Machine-learning estimates, not calculations

When a film of hexagonal YCu₅ (0001) on tetragonal tin (110) is calculated with ML-r²SCAN+rVV10, the W_sep is 2.3 J/m^2.
When the scandium (0001)–α-silicon nitride-structured silicon nitride (101̄0) interface is calculated with ML-r²SCAN+rVV10 (remark: this method failed its lab check), the W_sep is 3.6 J/m^2.
We ran ML-r²SCAN+rVV10 on Cmc21 Ag5SbS4(110) on P21/c Ba2Bi2O5(10-1) and found that its W_sep is 0.6 J/m^2.
When Ibam Ti6Ge5(011) on P63/mcm Zr5Al3C(10-11) is calculated with ML-r²SCAN+rVV10, the W_sep is 3.3 J/m^2.
When a film of hexagonal Nb₃S₄ (112̄0) on 1T-PtTe₂ (0001) is calculated with ML-r²SCAN+rVV10, the W_sep is 0.4 J/m^2.
When a film of Heusler Co₂MnSn (100) on hexagonal zirconium (0001) is calculated with ML-r²SCAN+rVV10, the W_sep is 4.7 J/m^2.
When P63/mmc NiSb(0001) on Fm-3m Pb(100) is calculated with ML-r²SCAN+rVV10, the W_sep is 2.2 J/m^2.
When a film of bcc tungsten (110) on orthorhombic copper monotelluride (001) is calculated with ML-r²SCAN+rVV10, the W_sep is 1.8 J/m^2.
When I4/mcm Co2B(110) on Fm-3m Rb2PbCl6(111) is calculated with ML-r²SCAN+rVV10 (remark: this method failed a lab check: work of separation), the W_sep is 2.2 J/m^2.
We ran ML-r²SCAN+rVV10 on a film of B2 PrMg (100) on cubic tantalum carbide (100) and found that its W_sep is 2.2 J/m^2.
When a film of cubic HfW₂ (111) on cubic LuMg (110) is calculated with ML-r²SCAN+rVV10, the W_sep is 3.8 J/m^2.
We ran ML-r²SCAN+rVV10 on a film of tetragonal titanium trialuminide (001) on rhombohedral praseodymium aluminate (011̄2) (remark: this method failed a lab check: work of separation) and found that its W_sep is 1.7 J/m^2.
When a film of cubic vanadium nitride (100) on D03 triiron aluminide (100) is calculated with ML-r²SCAN+rVV10, the W_sep is 4.9 J/m^2.
When a film of cubic gallium arsenide (110) on monoclinic Bi₂In₄S₉ (100) is calculated with ML-r²SCAN+rVV10, the W_sep is 0.7 J/m^2.
When a film of sulvanite-type copper vanadium selenide (110) on cubic scandium fluoride (110) is calculated with ML-r²SCAN+rVV10, the W_sep is 0.5 J/m^2.
When P63/mmc Tm(0001) on Im-3m Li(100) is calculated with ML-r²SCAN+rVV10, the W_sep is 1.4 J/m^2.
When the Cu₃Au (111)–corundum-structured gallium oxide (112̄0) interface is calculated with ML-r²SCAN+rVV10 (remark: this method failed a lab check: a work of adhesion's change between two substrates), the W_sep is 1.2 J/m^2.
When Im-3m Ta(110) on I4/mcm Mo5Ge3(110) is calculated with ML-r²SCAN+rVV10, the W_sep is 4.5 J/m^2.
We ran ML-r²SCAN+rVV10 on P4/mmm MnAl(001) on P42/nmc Zn3P2(001) (remark: this method failed a lab check: work of separation) and found that its W_sep is 2 J/m^2.
We ran ML-r²SCAN+rVV10 on a film of hexagonal cobalt (0001) on rhombohedral KPrS₂ (101̄4) (remark: this method failed a lab check: work of separation) and found that its W_sep is 1.2 J/m^2.
We ran ML-r²SCAN+rVV10 on C2/m CuAl(001) on Cmcm NiB(110) and found that its W_sep is 3.3 J/m^2.
We ran ML-r²SCAN+rVV10 on I4/mcm Co2B(101) on Pna21 ZnSiN2(100) (remark: this method failed a lab check: work of separation) and found that its W_sep is 2.7 J/m^2.
When I41/amd Mo2N(001) on Fm-3m KBr(100) is calculated with ML-r²SCAN+rVV10 (remark: this method failed a lab check: work of separation), the W_sep is 0.4 J/m^2.
We ran ML-r²SCAN+rVV10 on a film of NaCl-type ThGe (100) on trigonal zirconium disulfide (0001) (remark: this method failed a lab check: work of separation) and found that its W_sep is 0.9 J/m^2.